Machine-learning estimates, not calculations

## monoclinic ZrO2, nearest-neighbour pair of the Te-on-O substitution and Co at an interstitial site
ML-estimated HSE06 results
remark: shallow levels aren't counted
ε(+1/0) − E_V: 3.98 eV